Surrogate-model predictions for known or invented materials (not calculations).

Compound	Symmetry	Case	Functional	Remark	Result
BaPd2Si	R-3m	-	ML-r²SCAN	-	B_0 73 GPa
Zn3NiO4	No. 8	Mn_Ni center	ML-DD-RSH-CAM	further charges may be stable	(−1/0) charge transition level above the VBM 3.64 eV
CuAlTe2(110) (I-42d) grown on WS2(0001) (P63/mmc)	-	-	ML-r2SCAN+rVV10 with HSE06 band edges	-	band offset VBM(CuAlTe2) − VBM(WS2) 0.16 eV
GaAs–Si heterointerface (substrate: Ge(110))	-	-	ML-HSE06 + SOC	this method failed a lab check	band offset VBM(GaAs) − VBM(Si) 0.07 eV
Lu/Si(111) stack	-	-	ML-r²SCAN	-	energy per unit interface area -1.62 J/m2
AlGaAs (62.5% Al)–GaAsP (50% P) heterointerface (substrate: GaAs(001))	-	-	ML-HSE06 + SOC	this method failed a lab check	band offset VBM(Al0.625Ga0.375As) − VBM(GaAs0.5P0.5) -0.21 eV
ErPt2/Si(110) stack	-	-	ML-r2SCAN with HSE06 band edges	this method failed a lab check; 4f levels left out	φ_Bn 0.60 eV
Hf2Nb2O9/4H-SiC gate stack	-	-	ML-r2SCAN with hybrid band edges	a learned potential made the glass; this method failed a lab check	electron injection barrier 0.02 eV
Hf7SnO16	P1	-	ML-r²SCAN	-	shear modulus μ 96 GPa
monolayer antimonene on Pd(110)	-	-	ML-r2SCAN+rVV10 with HSE06 band edges	this method failed a lab check	φ_Bn 1.03 eV
Sn2Ca2O5Cl2(312) surface	No. 139	from the bulk band edges	ML-r2SCAN+rVV10	-	ionization potential (IP) 6.60 eV
amorphous Sb88Sr12 oxide	-	-	ML-HSE	a learned potential made the glass	predicted electronic gap counting tail states 3.51 eV
Mn7Al8Fe8Si2NiB14	No. 38	-	ML-HSE	-	predicted band gap 0.00 eV
CaNiSn	Imm2	-	ML-r²SCAN	-	B_0 69 GPa
TaGe2/6H-SiC(0001) stack	-	-	ML-r²SCAN	-	energy per unit interface area 2.26 J/m2
Li12Na3KSi4O16	No. 87	-	ML-r2SCAN, quasi-harmonic to first order	-	r²SCAN orientation-averaged coefficient of linear thermal expansion at 300 K 18.4 ppm/K